Estimated by a model fitted to DFT

{"compound": "rutile SnO2", "system": "diffusion of interstitial vanadium, q=+5", "method": "ML-predicted DFT-r2SCAN", "migration barrier [eV]": 0.65}
{"compound": "alpha-quartz SiO2", "system": "substitutional B on the Si sublattice next to a Si vacancy", "method": "estimated HSE06", "remark": "shallow levels aren't counted", "ε(-1/-2) above the valence band maximum [eV]": 4.82}